Surrogate-model predictions

compound  theory  remark  work of separation W_sep [J/m2]
CsCl-type ThTe(100) on top of tetragonal WO₃(001)  ML-predicted r2SCAN+rVV10  this method failed a lab check: work of separation  3.94
rock-salt PaN(111) on top of tetragonal MgH₂(100)  ML-predicted r2SCAN+rVV10  this method failed a lab check: work of separation  2.01
Fm-3m Pt(111) on R-3m RbTbS2(10-14)  ML-predicted r2SCAN+rVV10  this method failed a lab check: work of separation  1.51
cubic ZrN(100) on top of tetragonal La₂O₂Te(101)  ML-predicted r2SCAN+rVV10  this method failed a lab check: work of separation  0.82
tetragonal V₃B₂(100) on top of zircon-type TaBO₄(110)  ML-predicted r2SCAN+rVV10  this method failed a lab check: work of separation  2.03
monoclinic NbAs₂(201̄) on top of tetragonal Zr₃Te(110)  ML-predicted r2SCAN+rVV10  -  3.46
cubic TaN(100) on top of hexagonal Nd(0001)  ML-predicted r2SCAN+rVV10  -  2.31
F-43m BeTe(111)B on F-43m AlAs(111)A  ML-predicted r2SCAN+rVV10  -  1.95
P6/mmm YbSi2(10-11) on F-43m AlAs(110)  ML-predicted r2SCAN+rVV10  this method failed a lab check: work of separation  1.29
rock-salt PaAs(100) on top of tetragonal Si₃Ge(210) [diamond structure (310)]  ML-predicted r2SCAN+rVV10  this method failed a lab check: work of separation  1.63
orthorhombic Mo₂C(101) on top of 1T-PtTe₂(0001)  ML-predicted r2SCAN+rVV10  -  2.09
I4/mmm In(110) on P6/mmm YbSi2(11-20)  ML-predicted r2SCAN+rVV10  -  1.09
Pm-3m LaPb3(110) on Fm-3m LaBi(100)  ML-predicted r2SCAN+rVV10  -  1
LiYF₄(101) with a Rh(111) overlayer  ML-predicted r2SCAN+rVV10  this method failed a lab check: a work of adhesion's change between two substrates  0.61
pyrochlore Bi₂Ir₂O₇(111) on top of cubic Nb₃Sn(111)  ML-predicted r2SCAN+rVV10  -  3.81
Pm-3m LaAlO3(110) on P63/mmc CuScO2(11-20)  ML-predicted r2SCAN+rVV10  -  1.82